Predictions of a model fitted to DFT for possibly hypothetical materials (not first-principles results)

## a-SiO$_2$/a-HfO$_2$ heterostructure with a ternary oxide interlayer of 75 cation% Tc and 25 cation% La
ML-DFT-r2SCAN results
remark: a learned potential made the glass; this method failed a lab check; the HfO2 is largely crystalline
Vth change: -0.355 V

## a-SiO$_2$/a-HfO$_2$ heterostructure with a ternary oxide interlayer of 75 cation% Gd and 25 cation% Sn
ML-DFT-r2SCAN results
remark: a learned potential made the glass; this method failed a lab check; the HfO2 is largely crystalline
Vth change: -0.359 V

## a-SiO$_2$/a-HfO$_2$ (oxide layer: 50% Li + 50% La, 3.6×10¹⁴ cations/cm²)
ML-DFT-r2SCAN results
remark: a learned potential made the glass; this method failed a lab check; the HfO2 is largely crystalline
Vth change: -0.775 V

## a-SiO$_2$/a-HfO$_2$ heterostructure with a ternary oxide interlayer of 50 cation% Ac and 50 cation% Tm
ML-DFT-r2SCAN results
remark: a learned potential made the glass; this method failed a lab check; the HfO2 is largely crystalline
Vth change: -0.433 V

## a-SiO$_2$/a-HfO$_2$ heterostructure with a ternary oxide interlayer of 75 cation% V and 25 cation% Be
ML-DFT-r2SCAN results
remark: a learned potential made the glass; this method failed a lab check; the HfO2 is largely crystalline
Vth change: -0.088 V

## a-SiO$_2$/a-HfO$_2$ heterostructure with a ternary oxide interlayer of 50 cation% Ga and 50 cation% Sc
ML-DFT-r2SCAN results
remark: a learned potential made the glass; this method failed a lab check; the HfO2 is largely crystalline
Vth change: -0.034 V

## a-SiO$_2$/a-HfO$_2$ heterostructure with a ternary oxide interlayer of 50 cation% Ce and 50 cation% Tc
ML-DFT-r2SCAN results
remark: a learned potential made the glass; this method failed a lab check; the HfO2 is largely crystalline
Vth change: -0.403 V

## a-SiO$_2$/a-HfO$_2$ heterostructure with a ternary oxide interlayer of 50 cation% V and 50 cation% Pa
ML-DFT-r2SCAN results
remark: a learned potential made the glass; this method failed a lab check; the HfO2 is largely crystalline
Vth change: -0.261 V

## a-SiO$_2$/a-HfO$_2$ heterostructure with a ternary oxide interlayer of 75 cation% B and 25 cation% Ca
ML-DFT-r2SCAN results
remark: a learned potential made the glass; this method failed a lab check; the HfO2 is largely crystalline
Vth change: -0.463 V

## amorphous SiO2/HfO2 with an oxide layer of 75% Gd and 25% Eu
ML-DFT-r2SCAN results
remark: a learned potential made the glass; this method failed a lab check; the HfO2 is largely crystalline
Vth change: -0.451 V

## amorphous SiO2/HfO2 with an oxide layer of 75% Lu and 25% Sc
ML-DFT-r2SCAN results
remark: a learned potential made the glass; this method failed a lab check; the HfO2 is largely crystalline
Vth change: -0.216 V

## a-SiO$_2$/a-HfO$_2$ heterostructure with a ternary oxide interlayer of 75 cation% Na and 25 cation% Mg
ML-DFT-r2SCAN results
remark: a learned potential made the glass; this method failed a lab check; the HfO2 is largely crystalline
Vth change: -1.325 V

## a-SiO$_2$/a-HfO$_2$ heterostructure with a ternary oxide interlayer of 50 cation% Tm and 50 cation% Sr
ML-DFT-r2SCAN results
remark: a learned potential made the glass; this method failed a lab check; the HfO2 is largely crystalline
Vth change: -0.763 V

## a-SiO$_2$/a-HfO$_2$ heterostructure with a ternary oxide interlayer of 75 cation% Ca and 25 cation% Ga
ML-DFT-r2SCAN results
remark: a learned potential made the glass; this method failed a lab check; the HfO2 is largely crystalline
Vth change: -0.661 V

## a-SiO$_2$/a-HfO$_2$ heterostructure with a ternary oxide interlayer of 50 cation% Ga and 50 cation% Tm
ML-DFT-r2SCAN results
remark: a learned potential made the glass; this method failed a lab check; the HfO2 is largely crystalline
Vth change: -0.078 V

## a-SiO$_2$/a-HfO$_2$ heterostructure with a ternary oxide interlayer of 75 cation% Li and 25 cation% W
ML-DFT-r2SCAN results
remark: a learned potential made the glass; this method failed a lab check; the HfO2 is largely crystalline
Vth change: -0.804 V